Q: What does ML-r2SCAN+rVV10 give for the NbInTe$_{6}$ homobilayer (remark: this method failed a lab check)?
A: The work of separation W$_{sep}$ is 0.319 J m⁻².

Q: What does ML-r2SCAN+rVV10 give for the InBr$_{3}$ homobilayer (remark: this method failed a lab check)?
A: The work of separation W$_{sep}$ is 0.176 J m⁻².

Task: estimate the ML-r2SCAN+rVV10 result for the TlTeBr homobilayer (remark: this method failed a lab check).
Answer: work of separation W$_{sep}$ 0.291 J m⁻²

Task: estimate the ML-r2SCAN+rVV10 result for the ReLi$_{2}$Cl$_{6}$ homobilayer (remark: this method failed a lab check).
Answer: work of separation W$_{sep}$ 0.217 J m⁻²